ML-HSE gives C₁₂H₂₄Ca₂N₆NiO₂₄ (11̄0) (P1̄, No. 2) (from the bulk band edges) an ionization energy of 6.65 eV.
ML-r2SCAN+rVV10 with HSE06 band edges gives the point defect Mg_Ga in AlGaBaTe₄ (P4/nbm, No. 125) (growth conditions giving the lowest defect formation energy) (remark: further charges may be stable) a midgap formation energy of 0.44 eV.